Estimates, from a fitted model

For each compound: ML-estimated thermal conductivity k [W/(m K)]; ML-estimated characteristic Debye temperature [K]; ML-estimated shear modulus [GPa]; ML-estimated Young's modulus [GPa]
NdAgTe2, 0.9 185 21.9 56
CdSiSb2, 4.7 223 24.8 64
RbFeSb (P4/nmm, #129), 3.4 173 13.6 34.3
Nd0.99Eu0.01GaO3, 5.9 509 90 228
NaAg2I3, 0.19 105 5.7 15.6
RbZn3Cl6I, 0.62 160 7.6 19.9
SrSe3, 1.2 215 21.6 53
Sc0.96Yb0.04BiO3, 1.7 369 55 140
CsZnAsS3, 0.76 184 11.1 28.4
BrI3KY, 0.63 123 6.6 17.1
Zn3WO6, 2.6 388 54 145
BNbTe4, 2.8 187 19.4 48.6
FeGeTe3, 1.7 178 16.9 43.3
praseodymium titanate (Pr2Ti2O7) (Fd-3m, #227), 1.9 519 88 234
Ca2.86Fe0.14Yb2Si3O12H0.28, 3.8 516 62 162
Ag3GaSe3, 0.32 162 13.2 36.2